# Estimates from a network trained on simulations for possibly hypothetical materials

We ran ML-r2SCAN on Nb3Os on Cd2SeTe(001) and found that its interfacial energy γ is 0.72 J m⁻².
When a Pt₃Pb contact to O-terminated diamond (111) is calculated with ML-r2SCAN, the interfacial energy γ is -1.13 J m⁻².
We ran ML-r2SCAN on ScP on O-terminated diamond(001) and found that its interfacial energy γ is -3.79 J m⁻².
When a VP₄ contact to GaN (0001) is calculated with ML-r2SCAN, the interfacial energy γ is 1.65 J m⁻².